1. W2C (101)–Bi (0001) interface: ML-r2SCAN+rVV10 equilibrium interface separation d_eq 1.93 Å
2. Cu(001) on Ga2O3(100) (β-gallia structure): ML-r2SCAN+rVV10 equilibrium interface separation d_eq 2.23 Å
3. ReB2 (10−10)–Cr (110) interface: ML-r2SCAN+rVV10 equilibrium interface separation d_eq 1.89 Å
4. Ta2C (0001)–Pt (001) interface: ML-r2SCAN+rVV10 equilibrium interface separation d_eq 2.08 Å
5. TiAl(101) on LaScO3(001) (orthorhombic perovskite structure): ML-r2SCAN+rVV10 equilibrium interface separation d_eq 1.38 Å
6. MgF2 (110)–Cu (111) interface: ML-r2SCAN+rVV10 equilibrium interface separation d_eq 2.16 Å
7. Nb2C (01−11)–Ag (001) interface: ML-r2SCAN+rVV10 equilibrium interface separation d_eq 2.21 Å
8. Au(001) on MgTiO3(0001) (ilmenite structure): ML-r2SCAN+rVV10 equilibrium interface separation d_eq 2.33 Å
9. NiGe (210)–Ni (001) interface: ML-r2SCAN+rVV10 equilibrium interface separation d_eq 1.57 Å
10. B-terminated TiB2 (0001)–V (110) interface: ML-r2SCAN+rVV10 equilibrium interface separation d_eq 1.63 Å
11. Al-terminated V2AlC (0001)–Os (0001) interface: ML-r2SCAN+rVV10 equilibrium interface separation d_eq 2.15 Å
12. WO3 (001)–Ir (001) interface: ML-r2SCAN+rVV10 equilibrium interface separation d_eq 1.73 Å